Surrogate-model predictions

crystal	symmetry	system	method	remark	result
4H-SiC	-	extra O atom between lattice sites in the first coordination shell of a single In atom replacing Si	ML-predicted HSE06	shallow levels aren't counted	transition level above valence band (0/-1) 1.32 eV
α-Al2O3	R-3c	Cl atom occupying an O site paired with Ta replacing an Al atom	surrogate HSE06	shallow levels aren't counted	0/-1 ionization level above the VBM 6.83 eV